Source of all values: a machine-learned model estimating the named method's output, not calculations or measurements. Some random noise has been added.

In this work, the impurity-modified work of separation for the Nb(110)/C49-type HfSi2(111) interface with N at 13.2 atoms per nm² (remark: not checked against measurements) at the ML-r2SCAN level is 1.3 J/m2.
Applied to the 1NN complex of Ge on the W sublattice with an extra O atom on the monolayer in monolayer WSe2, ML-HSE06 gives the neutral complex binding energy as about 0.7 eV.
The relaxed film-substrate work of separation that ML-r2SCAN assigns to the Cu3Au(111)-on-rutile-type TiO2(110) interface carrying 2.1 atoms of Cl per square nanometre (remark: not checked against measurements) is about 0.6 J/m².
Note that the ML-HSE06 pair binding strength (energy by which the neutral pair lies below its separate neutral constituents) for the Pt interstitial with interstitial Sc as its nearest neighbour in GaSb is 1.4 eV.
The ML-HSE06 prediction for the pair dissociation energy (energy needed to split the neutral pair into isolated neutral defects) of the nearest-neighbour configuration of the Ag interstitial and the Li_i defect in SiGe, ordered as zinc blende (the real alloy is random) is about 0.4 eV.
We consider the Pd interstitial immediately neighbouring a substitutional O atom in Ge, for which the ML-HSE06 pair binding energy (energy of the isolated neutral defects minus that of the neutral pair) is about 1.4 eV.
Question: For the interface between Pb(001) and WO2(111) (tugarinovite structure) containing 1.8e14 atoms/cm² of B (remark: not checked against measurements), what is the relaxed interfacial work of separation in ML-r2SCAN? Answer: 0.38 J/m².
For the pairing energy (isolated neutral defects minus neutral pair, positive if bound) of B occupying one La site in the first coordination shell of Ga occupying one Al site in LaAlO3, ML-HSE06 yields 0.71 eV.
Using ML-r2SCAN, we find that the separation energy per unit area (after relaxation, impurity kept on the side that minimizes the energy) for a film of Ag(001) on Ga2O3(100) (β-gallia structure) with 2.8e14 atoms/cm² of Cl at the interface (remark: not checked against measurements) is 0.3 J/m².
When the Zn interstitial immediately neighbouring vanadium substituting for Si in SiGe, ordered as zinc blende (the real alloy is random) is treated with ML-HSE06, the neutral-pair binding energy (positive when the pair is more stable than its separate neutral parts) is 2.9 eV.
System: the Ni interstitial at the Ge(110) face beneath a layer of C49-TiSi2 (C49) (remark: an idealized interface); functional: ML-r2SCAN; interfacial segregation energy: -2.2 eV.
Modelling Mn at an interstitial site located at the Ge(111)/TiAl3 (D022) boundary (remark: an idealized interface) with ML-r2SCAN, one finds that the segregation energy is -2.47 eV.
With ML-HSE06, the pair binding energy (energy of the isolated neutral defects minus that of the neutral pair) for a defect pair in TiO2 (P42/mnm) with Li occupying one Ti site next to an empty Ti lattice site is 0.0 eV.
The ML-HSE06 functional places the pair stabilization energy (energy saved by combining two neutral defects into a neutral complex) for the nearest-neighbour configuration of an interstitial B atom and one Ta atom in an interstitial position in Si (Fd-3m) at 1.60 eV.
